Estimates from a network trained on simulations for materials that may not exist:

With ML-DFT-r2SCAN, we obtain for Zr10Ta5Cu6Rh9 (space group P21/m) a mean sound speed of 2.74 km/s.